Compound  Space group  Case  Method  Remark  Result
orthorhombic Au2RbCs3Se8  Pmc21  -  ML-r2SCAN+rVV10  -  m_e* 0.78 m₀
BaPt2Al5  Immm  (001) surface  ML-RPBE  -  CO adsorption energy using the revised PBE functional of Hammer, Hansen and Nørskov -0.85 eV
Tl3OCl  Pnma  -  ML-r2SCAN+rVV10  without LO-TO splitting  top zone-centre optical mode 356 cm-1
orthorhombic Ga2Co3Nd  Cmmm  -  ML-r2SCAN meta-GGA  4f levels left out  predicted band gap 0.00 eV
CaF2  I41/amd  Ca migration by the vacancy mechanism, charge: 2, path: the easiest  ML-HSE06 on a learned potential's paths  -  migration energy ΔE_m 1.15 eV
orthorhombic Sn8RhGe7F48  Fmmm  interstitial fluorine (F_{i}) diffusion, ion charge: -1, path: the easiest  ML-r2SCAN on a learned potential's paths  -  migration energy ΔE_m 0.43 eV
triclinic Pt2Pd13  P-1  -  ML-r2SCAN meta-GGA  -  modulus of rigidity (G) 53 GPa
AlAs0.5625Sb0.4375/Ge on GaAs(001)  -  -  ML-HSE06 + SOC  this method failed a lab check  barrier height for electrons going from AlAs0.5625Sb0.4375 to Ge 0.10 eV
monoclinic Ca6InCuGe4Pt4  Cm  -  ML-r2SCAN meta-GGA  -  modulus of rigidity (G) 35.4 GPa
β-(AlxGa1−x)2O3 (x = 0.25)/β-Al1.25In0.5Ga0.25O3 heterojunction, (010) orientation, at the in-plane lattice constant of β-Al0.75In0.25GaO3  -  -  an ML model of a dielectric-dependent hybrid + SOC  this method failed a lab check  barrier height for holes going from β-Al0.5Ga1.5O3 to β-Al1.25In0.5Ga0.25O3 0.22 eV
InAs/Cd0.6875Mg0.3125Se0.125Te0.875 on GaSb(001)  -  -  ML-HSE06 + SOC  this method failed a lab check  barrier height for holes going from InAs to Cd0.6875Mg0.3125Se0.125Te0.875 0.16 eV
interface between Nb(110) and Y2SiO5(−111)  -  -  ML-r2SCAN+rVV10 with HSE06 band edges  -  Φ_Bn 2.20 eV
monoclinic MgNaCsO2  C2/c  (100) face  ML-r2SCAN meta-GGA  -  surface formation energy 0.40 J m-2
orthorhombic TiCs2S3  Cmce  (010) face  ML-r2SCAN meta-GGA  -  ionization potential 4.07 eV
triclinic SrSb3  P-1  (010) face  ML-r2SCAN meta-GGA  -  surface formation energy 0.43 J m-2
amorphous hafnium aluminum oxynitride (Al/(Hf+Al) = 0.18, N/(N+O) = 0.07)  -  -  ML-r2SCAN+rVV10  a learned potential made the glass  material density 8.77 g/cm³
amorphous hafnium aluminum oxynitride (Al/(Hf+Al) = 0.26, N/(N+O) = 0.19)  -  -  ML-r2SCAN+rVV10  a learned potential made the glass  material density 8.45 g/cm³
orthorhombic HfBeMgO4  Pnma  -  ML-r2SCAN meta-GGA  -  predicted band gap 5.10 eV
tetragonal Pd2BaSb2  I4/mmm  (101) face  ML-r2SCAN+rVV10  -  work function 3.54 eV
KAgSnTe2  Pnma  (101) surface  ML-r2SCAN+rVV10  -  ionization potential 3.85 eV
AcBi7As8S24  Pm  (13-1) surface, from the bulk band edges  ML-r2SCAN+rVV10  -  ionization potential 5.67 eV
InP/In0.75Al0.25As on Ge(110)  -  -  ML-HSE06 + SOC  this method failed a lab check  barrier height for electrons going from InP to In0.75Al0.25As -0.12 eV
orthorhombic Cd2ZnS3  Cmc21  (100) face, from the bulk band edges  ML-HSE06 hybrid DFT  -  ionization potential 6.73 eV
Pt3Cu electrode on a-SiO2  -  -  ML-r2SCAN meta-GGA  a learned potential made the glass  W_sep (unrelaxed) 0.54 J m-2